Surrogate-model predictions

Formula & Symmetry & System & Functional & Remark & Result \\
\hline
orthorhombic HfO2 & Pca21, orthorhombic & nearest-neighbor Ti_Hf–Se_O pair & estimated HSE06 & shallow levels aren't counted & (0/2+) CTL above the VBM 1.87 eV \\
4H-SiC & P63mc & Ga on C's site next to Ga on Si's site & estimated HSE06 & shallow levels aren't counted & (0/+) CTL above the VBM 0.66 eV \\
diamond cubic Si & - & nearest-neighbor Mn_i–Te_Si pair & estimated HSE06 & - & complex binding energy (positive = bound) for (Te_Si–Mn_i)[0] formed from Te_Si[0] + Mn_i[0] 0.8 eV \\
ZrO2 & P42/nmc & He migration by the interstitial mechanism, tetragonal, charge 0 & estimated HSE06 & - & migration barrier 1.28 eV \\